Estimates for ideal, clean interfaces

{"compound": "iron disulfide (100) (Pa-3) with a hafnium oxide (001) (P42/nmc) overlayer", "method": "ML-estimated r²SCAN+rVV10", "work of separation [J/m²]": 0.44}
{"compound": "zirconium disulfide (0001) (P-3m1) with an InSiTe3 (0001) (P-31m) overlayer", "method": "ML-estimated r²SCAN+rVV10", "work of separation [J/m²]": 0.24}
{"compound": "calcium (111) deposited on Ta-terminated tantalum diboride (0001) (aluminium diboride structure)", "method": "ML-estimated r²SCAN+rVV10", "remark": "this method has passed no lab check, and failed one on pairs that react", "work of separation [J/m²]": 2.14}
{"compound": "titanium disulfide (0001) (P-3m1) with a zinc (0001) (P63/mmc) overlayer", "method": "ML-estimated r²SCAN+rVV10", "remark": "this method failed a lab check: work of separation", "work of separation [J/m²]": 0.82}
{"compound": "bismuth (01-12) (R-3m) with a Nb2AlC (10-10) (P63/mmc) overlayer", "method": "ML-estimated r²SCAN+rVV10", "work of separation [J/m²]": 1.6}
{"compound": "TiTc (110) (Pm-3m) with a scandium dodecaboride (110) (Fm-3m) overlayer", "method": "ML-estimated r²SCAN+rVV10", "work of separation [J/m²]": 5.44}
{"compound": "RbSmO2 (0001) (R-3m) with a potassium chloride (110) (Fm-3m) overlayer", "method": "ML-estimated r²SCAN+rVV10", "work of separation [J/m²]": 0.17}
{"compound": "SrN6 (011) (Fddd) with a Ni3Sn4 (001) (C2/m) overlayer", "method": "ML-estimated r²SCAN+rVV10", "remark": "this method failed a lab check: work of separation", "work of separation [J/m²]": 0.58}
{"compound": "LiTl (100) (Pm-3m) with a ruthenium dioxide (101) (P42/mnm) overlayer", "method": "ML-estimated r²SCAN+rVV10", "work of separation [J/m²]": 2.56}
{"compound": "gallium phosphide (100) (F-43m) with a barium titanate (110) (P4mm) overlayer", "method": "ML-estimated r²SCAN+rVV10", "work of separation [J/m²]": 1.15}
{"compound": "barium nickelate (10-10) (P63/mmc) with a molybdenum (110) (Im-3m) overlayer", "method": "ML-estimated r²SCAN+rVV10", "remark": "this method failed a lab check: work of separation", "work of separation [J/m²]": 2.15}
{"compound": "Ba2ZrO4 (001) (I4/mmm) with a zirconium digermanide (010) (Cmcm) overlayer", "method": "ML-estimated r²SCAN+rVV10", "remark": "this method failed a lab check: work of separation", "work of separation [J/m²]": 0.89}
{"compound": "indium monosulfide (010) (Pnnm) with an AlTi4N3 (0001) (P63/mmc) overlayer", "method": "ML-estimated r²SCAN+rVV10", "remark": "this method failed a lab check: work of separation", "work of separation [J/m²]": 3.86}
{"compound": "platinum diphosphide (110) (Pa-3) with a strontium cyanamide (01-12) (R-3m) overlayer", "method": "ML-estimated r²SCAN+rVV10", "work of separation [J/m²]": 0.88}
{"compound": "iridium monosilicide (011) (Pnma) with a zirconium monotelluride (10-10) (P-6m2) overlayer", "method": "ML-estimated r²SCAN+rVV10", "work of separation [J/m²]": 0.81}
{"compound": "Pb(001) on ZrSi(111) (FeB structure)", "method": "ML-estimated r²SCAN+rVV10", "remark": "this method has passed no lab check, and failed one on pairs that react", "work of separation [J/m²]": 1.38}
{"compound": "P6/mmm La10Si8O3(10-10) on Cmcm BaPd(010)", "method": "ML-estimated r²SCAN+rVV10", "work of separation [J/m²]": 1.08}
{"compound": "R-3m NiBr2(0001) on Pnnm FeSe2(010)", "method": "ML-estimated r²SCAN+rVV10", "work of separation [J/m²]": 0.25}
{"compound": "P4/nmm PbClF(001) on F-43m CdS(110)", "method": "ML-estimated r²SCAN+rVV10", "work of separation [J/m²]": 0.4}
{"compound": "lithium antimonide (110) (Fm-3m) with a titanium diantimonide (101) (I4/mcm) overlayer", "method": "ML-estimated r²SCAN+rVV10", "remark": "this method failed a lab check: work of separation", "work of separation [J/m²]": 1.06}
{"compound": "Im-3m Fe(110) on Im-3m Mo(100)", "method": "ML-estimated r²SCAN+rVV10", "work of separation [J/m²]": 4.52}
{"compound": "zirconium monosulfide (001) (P4/nmm) with a CuAu3 (100) (Pm-3m) overlayer", "method": "ML-estimated r²SCAN+rVV10", "work of separation [J/m²]": 1.22}
{"compound": "copper zinc germanium sulfide (110) (I-42m) with a sodium telluride (110) (Fm-3m) overlayer", "method": "ML-estimated r²SCAN+rVV10", "work of separation [J/m²]": 0.66}
{"compound": "ScPt3 (111) (Pm-3m) with a Pd3Sn (100) (Pm-3m) overlayer", "method": "ML-estimated r²SCAN+rVV10", "work of separation [J/m²]": 3.47}